Surrogate-model predictions

{"formula": "beta-Ga2O3", "sg": "C2/m", "case": "La on Ga's site next to Sc on Ga's site", "xc": "surrogate DFT-HSE06", "binding energy (positive if they attract) (between neutral defects) [eV]": 0.08}
{"formula": "wurtzite ZnO", "sg": "P63mc", "case": "K on Zn's site next to O on Zn's site", "xc": "ML-estimated DFT-HSE06", "binding energy (positive if they attract) (Fermi level at mid-gap) [eV]": 1.71}
{"formula": "baddeleyite-type HfO2", "case": "I incorporated on the O sublattice next to a vacant O site", "xc": "ML-DFT-HSE06", "binding energy (positive if they attract) (Fermi level at the host's own trapped hole's level) [eV]": -1.02}
{"formula": "zincblende SiGe", "sg": "F-43m", "case": "Ga incorporated on the Si sublattice next to a Be interstitial defect, alloy with ordered site occupancy", "xc": "ML-estimated DFT-HSE06", "binding energy (positive if they attract) (Ga_Si(-1) + Be_i(+2) → Ga_Si–Be_i(+1)) [eV]": 0.89}
{"formula": "ZnTe", "sg": "F-43m", "case": "Ge on Zn's site next to interstitial Fe", "xc": "surrogate DFT-HSE06", "binding energy (positive if they attract) (Ge_Zn(0) + Fe_i(0) → Ge_Zn–Fe_i(0)) [eV]": 0.29}
{"formula": "GaAs", "case": "Be interstitial defect next to a Ni interstitial defect", "xc": "ML-predicted DFT-HSE06", "binding energy (positive if they attract) (between neutral defects) [eV]": 0.45}
{"formula": "alpha-Al2O3", "sg": "R-3c", "case": "F incorporated on the O sublattice next to Ta incorporated on the Al sublattice", "xc": "ML-predicted DFT-HSE06", "binding energy (positive if they attract) (between neutral defects) [eV]": 1.8}
{"formula": "zincblende BN", "case": "Ca incorporated on the B sublattice next to Ge incorporated on the B sublattice", "xc": "estimated DFT-HSE06", "binding energy (positive if they attract) (Fermi level at the valence band's top) [eV]": -0.13}
{"formula": "AlAs", "case": "Ca incorporated on the Al sublattice next to a vacant Al site", "xc": "ML-predicted DFT-HSE06", "binding energy (positive if they attract) (Ca_Al(-1) + v_Al(-3) → Ca_Al–v_Al(-4)) [eV]": -0.7}
{"formula": "alpha-quartz SiO2", "sg": "P3221", "case": "Mg on Si's site next to a vacancy of Si", "xc": "ML-estimated DFT-HSE06", "binding energy (positive if they attract) (Mg_Si(-2) + v_Si(0) → Mg_Si–v_Si(-2)) [eV]": 2.12}
{"formula": "alpha-CaF2", "case": "C incorporated on the F sublattice next to W incorporated on the Ca sublattice", "xc": "surrogate DFT-HSE06", "binding energy (positive if they attract) (C_F(+1) + W_Ca(+2) → C_F–W_Ca(+3)) [eV]": 0.92}
{"formula": "CuAu-I ordered InGaAs2", "case": "Sn incorporated on the Ga sublattice next to Y incorporated on the Ga sublattice, alloy with ordered site occupancy", "xc": "estimated DFT-HSE06", "binding energy (positive if they attract) (Sn_Ga(+1) + Y_Ga(0) → Sn_Ga–Y_Ga(+1)) [eV]": -0.03}
{"formula": "hexagonal La2O3", "case": "Ga incorporated on the La sublattice next to Re incorporated on the La sublattice", "xc": "estimated DFT-HSE06", "binding energy (positive if they attract) (Ga_La(0) + Re_La(+1) → Ga_La–Re_La(+1)) [eV]": 0.35}
{"formula": "diamond cubic Si", "sg": "Fd-3m", "case": "Ag on Si's site next to Te on Si's site", "xc": "surrogate DFT-HSE06", "binding energy (positive if they attract) (Fermi level at mid-gap) [eV]": 1.68}
{"formula": "GaSb", "case": "Al incorporated on the Ga sublattice next to a Li interstitial defect", "xc": "ML-estimated DFT-HSE06", "binding energy (positive if they attract) (Fermi level at the valence band's top) [eV]": -0.02}
{"formula": "GaN", "case": "Nb incorporated on the Ga sublattice next to Se incorporated on the N sublattice", "xc": "ML-DFT-HSE06", "binding energy (positive if they attract) (Nb_Ga(0) + Se_N(+1) → Nb_Ga–Se_N(+1)) [eV]": 0.42}
{"formula": "rutile GeO2", "case": "Ga incorporated on the Ge sublattice next to Mo incorporated on the Ge sublattice", "xc": "surrogate DFT-HSE06", "binding energy (positive if they attract) (between neutral defects) [eV]": 3.3}
{"formula": "4H-SiC", "case": "B incorporated on the Si sublattice next to Ru incorporated on the Si sublattice", "xc": "ML-DFT-HSE06", "binding energy (positive if they attract) (B_Si(-1) + Ru_Si(+2) → B_Si–Ru_Si(+1)) [eV]": 1.06}
{"formula": "C", "sg": "Fd-3m", "case": "substitutional vanadium dopant next to a vacancy", "xc": "surrogate DFT-HSE06", "binding energy (positive if they attract) (vanadium_C(0) + v_C(-1) → vanadium_C–v_C(-1)) [eV]": 8.31}
{"formula": "2H-WSe2", "sg": "P63/mmc", "case": "Mo on W's site next to interstitial Fe", "xc": "ML-predicted DFT-HSE06", "binding energy (positive if they attract) (Mo_W(0) + Fe_i(0) → Mo_W–Fe_i(0)) [eV]": -0.05}
{"formula": "rhombohedral LaAlO3", "case": "S incorporated on the O sublattice next to a Mn interstitial defect", "xc": "surrogate DFT-HSE06", "binding energy (positive if they attract) (S_O(0) + Mn_i(+3) → S_O–Mn_i(+3)) [eV]": 0.5}
{"formula": "zinc-blende InP", "sg": "F-43m", "case": "Na on In's site next to interstitial Cl", "xc": "ML-predicted DFT-HSE06", "binding energy (positive if they attract) (Na_In(-2) + Cl_i(+1) → Na_In–Cl_i(-1)) [eV]": 1.29}
{"formula": "rutile SnO2", "case": "N incorporated on the O sublattice next to a Fe interstitial defect", "xc": "ML-predicted DFT-HSE06", "binding energy (positive if they attract) (N_O(-1) + Fe_i(+1) → N_O–Fe_i(0)) [eV]": 0.99}
{"formula": "CdTe", "case": "In incorporated on the Cd sublattice next to Nb incorporated on the Cd sublattice", "xc": "surrogate DFT-HSE06", "binding energy (positive if they attract) (In_Cd(+1) + Nb_Cd(0) → In_Cd–Nb_Cd(+1)) [eV]": 0.07}